Q: What does ML-r2SCAN+rVV10 give for RuB₂(210) with a Zn(0001) overlayer?
A: The vertical distance across the interface is 1.29 Å.

Task: estimate the ML-r2SCAN+rVV10 result for Ti-ended Ti₅Si₃(0001) with an Au(111) overlayer.
Answer: vertical distance across the interface 1.48 Å

Q: What does ML-r2SCAN+rVV10 give for Pd₂Si(112̄1) with a Sc(0001) overlayer?
A: The vertical distance across the interface is 1.92 Å.

Q: What does ML-r2SCAN+rVV10 give for MoO₂(100) with a Pt(001) overlayer?
A: The vertical distance across the interface is 1.79 Å.

Task: estimate the ML-r2SCAN+rVV10 result for Tl(0001) on BAs(110) (zinc blende structure).
Answer: vertical distance across the interface 2.36 Å

Q: What does ML-r2SCAN+rVV10 give for Sr-ended SrMoO₃(001) with a Mo(110) overlayer?
A: The vertical distance across the interface is 2.53 Å.

Q: What does ML-r2SCAN+rVV10 give for W(110) on Ti2N(101) (anti-rutile structure)?
A: The vertical distance across the interface is 1.97 Å.

Task: estimate the ML-r2SCAN+rVV10 result for Nb₂O₅(111) with a CuZn(110) overlayer.
Answer: vertical distance across the interface 1.84 Å